# Output of a DFT surrogate for real and hypothetical materials (not simulated directly)

BaHfRuO6 (space group P312), (0001) surface; ML-DFT (r2SCAN); work function φ 3.62 eV
ErFe2B2 (space group #139), (116) surface plane; ML-DFT (r2SCAN); work function φ 3.58 eV
Sc6ZnP2S3 (space group #12), (20-1) surface plane; ML-r2SCAN+rVV10; work function φ 3.59 eV
TaZn4 (space group #87), (110) surface plane; ML-DFT (r2SCAN); work function φ 4.08 eV
TaCoAs (space group #189), (20-21) surface plane; ML-DFT (PBEsol); work function φ 4.36 eV
YW2C3 (space group #194), (10-11) surface plane; ML-DFT (r2SCAN); work function φ 3.78 eV
V5GeTi2 (space group #140), (102) surface plane; ML-DFT (PBEsol); work function φ 3.99 eV
WMo4O5 (space group C2/m), (31-2) surface; ML-DFT (r2SCAN); work function φ 4.03 eV
BaNi2 (space group #227), (111) surface plane; ML-DFT (r2SCAN); work function φ 2.19 eV
NaFeP (space group #129), (001) surface plane; ML-DFT (r2SCAN); work function φ 2.05 eV
CrO2 (space group #136), (110) surface plane; ML-DFT (r2SCAN); work function φ 6.56 eV
Ba2TaN6 (space group #11), (10-2) surface plane; ML-DFT (r2SCAN); work function φ 2.93 eV